Machine-learning estimates for materials that may not exist (not simulated directly)

Calculations on rhombohedral ordered Mg0.8Hg0.2S [R-3m] with ML-HSE06 yield an estimated lowest direct bandgap of 2.28 eV.

Calculations on orthorhombic ZnAuF5 [Cmcm] with ML-r²SCAN yield a wavenumber ν̃ of the most intense IR line of 551 1/cm.

Calculations on triclinic Pb5Bi4In2Te11Se2 [P-1] with ML-r²SCAN yield an estimated lowest direct bandgap of 0.74 eV.

Calculations on YRhAgSn2 [P4/nmm] with ML-r²SCAN yield a R at λ = 650 nm of 51.6 %.